# Approximate values from a learned model for materials that may not exist (not first-principles results)

- MgCa$_5$Te$_6$ (space group C2/m, no. 12), Mn-for-Mg substitution (MnMg): ML-DD-RSH-CAM (remark: further charges may be stable) (0/−) acceptor level above the valence band 2.2 eV